Estimates, from a fitted model

For each compound: ML-estimated lattice parameter [Å]; ML-estimated Debye temperature [K]; ML-estimated formation enthalpy [eV/atom]; ML-estimated bulk modulus [GPa]
Ag2ZnGe0.4Sn0.6Se4 (I-42m) is 6.02, 192, -0.39, 48.9
As0.99Cu1.11Mg0.036Mn0.864 (P4/nmm) is 3.91, 261, -0.19, 79
ZnLiRbSe2 (I4/mmm) is 4.32, 238, -1.24, 31.8
GeTe3O8 (Ia-3) is 10.8, 301, -1.32, 38.2
MoK2Cl4O2 (I4/mmm) is 7.6, 180, -1.81, 14.3
InSm2SbO7 (Fd-3m) is 11.0, 464, -2.81, 179
LiTeO3 (R3c) is 5.73, 437, -1.56, 79
Nb2Hf3Si3 (P63/mcm) is 7.4, 392, -0.84, 162
CaAg4Zn4 (P42/nmc) is 8.1, 249, -0.20, 78
LaRe6O12 (I4/m) is 9.2, 417, -1.79, 209
B2Pt2SeTb (I4/mmm) is 4.72, 274, -0.82, 159
InLiC (P63/mmc) is 4.33, 454, 0.12, 88
Li2.5As0.23Se0.77 (Fm-3m) is 6.9, 413, -1.21, 33.7
Co0.69Fe0.31LaO3 (R-3c) is 5.50, 409, -2.67, 149
Ga3AgNd (I4/mmm) is 4.34, 296, -0.51, 81
NdSiAg (I41md) is 4.98, 303, -0.60, 89